Estimated by a model fitted to DFT

3C-silicon carbide [#216], B_Si-Co_i
functional: ML-predicted DFT-HSE06
Eb for B_Si (q = -1) + Co_i (q = +1) -> (B_Si-Co_i) (q = 0) (energy cost of separating the pair): 1.29 eV

monoclinic HfO2 [P21/c], Lu on Hf's site next to interstitial vanadium (V, which isn't a vacancy)
functional: ML-predicted DFT-HSE06
Eb for neutral defects (energy cost of separating the pair): 3.97 eV